Machine-learning estimates

Zr₃GeO₈ [No. 215] (at T = 300 K) was studied in ML-r2SCAN meta-GGA, where its frequency below which heat is carried (90%) equals 267 cm-1. Within ML-r2SCAN meta-GGA, CaCuN [No. 131] (at T = 300 K) is found to have a frequency below which heat is carried (90%) of 238 cm-1. Within ML-r²SCAN+rVV10, SiOSe [No. 14] (at T = 300 K) is found to have a frequency below which heat is carried (90%) of 411 cm-1. Within ML-r²SCAN+rVV10, VSe₂S₆ [No. 1] (at T = 300 K) is found to have a frequency below which heat is carried (90%) of 104 cm-1. GeTiO₄ [No. 2] (at T = 300 K) was studied in ML-r2SCAN meta-GGA, where its frequency below which heat is carried (90%) equals 245 cm-1. Within ML-r²SCAN+rVV10, PtMo2O8 [C2/m] (at 300 K) is found to have a frequency below which heat is carried (90%) of 185 cm-1. Ca2Sn2As3P [C2] (at 300 K) was studied in ML-r2SCAN meta-GGA, where its frequency below which heat is carried (90%) equals 109 cm-1. HgIn4P4Se [R3m] (at 300 K) was studied in ML-r2SCAN meta-GGA, where its frequency below which heat is carried (90%) equals 122 cm-1. Na₃Sr₂Np₄Sb₂S₇O₁₂ [No. 12] (at T = 300 K) was studied in ML-r2SCAN meta-GGA, where its frequency below which heat is carried (90%) equals 186 cm-1. La2SnS5 [P3] (at 300 K) was studied in ML-r2SCAN meta-GGA, where its frequency below which heat is carried (90%) equals 100 cm-1. Within ML-r2SCAN meta-GGA, CaAl₂As₂ [No. 166] (at T = 300 K) is found to have a frequency below which heat is carried (90%) of 156 cm-1. Within ML-r2SCAN meta-GGA, KCsReH₉ [No. 62] (at T = 300 K) is found to have a frequency below which heat is carried (90%) of 58.7 cm-1. Within ML-r²SCAN+U, MgZn₂Cu₁₂O₁₅ [No. 12] (at T = 300 K) is found to have a frequency below which heat is carried (90%) of 193 cm-1. ordered Ga₀.₅In₀.₅Sb [No. 87] (at T = 300 K) was studied in ML-r²SCAN+rVV10, where its frequency below which heat is carried (90%) equals 67.7 cm-1. Within ML-r²SCAN+rVV10, CuGa₃P₂S₂ [No. 115] (at T = 300 K) is found to have a frequency below which heat is carried (90%) of 104 cm-1. Within ML-r²SCAN+rVV10, Rb₄Pd₂SbAs [No. 38] (at T = 300 K) is found to have a frequency below which heat is carried (90%) of 83 cm-1. ordered Zn₀.₇₅Hg₀.₂₅Te [No. 215] (at T = 300 K) was studied in ML-r²SCAN+rVV10, where its frequency below which heat is carried (90%) equals 78 cm-1. Within ML-r²SCAN+rVV10, Ca3Te2Se [P-3m1] (at 300 K) is found to have a frequency below which heat is carried (90%) of 110 cm-1. Within ML-r2SCAN meta-GGA, Ca₃GaAs₃ [No. 62] (at T = 300 K) is found to have a frequency below which heat is carried (90%) of 132 cm-1. Within ML-r²SCAN+U+rVV10, Na2MnCl6 [Fm-3m] (at 300 K) is found to have a frequency below which heat is carried (90%) of 130 cm-1. Within ML-r²SCAN+U, MgVF₅ [No. 12] (at T = 300 K) is found to have a frequency below which heat is carried (90%) of 313 cm-1. Ba₄Nb₂TeO₁₂ [No. 160] (at T = 300 K) was studied in ML-r2SCAN meta-GGA, where its frequency below which heat is carried (90%) equals 196 cm-1. ZnCu₂F₆ [No. 136] (at T = 300 K) was studied in ML-r²SCAN+U, where its frequency below which heat is carried (90%) equals 200 cm-1. Within ML-r2SCAN meta-GGA, Ba6MoW2N9 [Ima2] (at 300 K) is found to have a frequency below which heat is carried (90%) of 111 cm-1.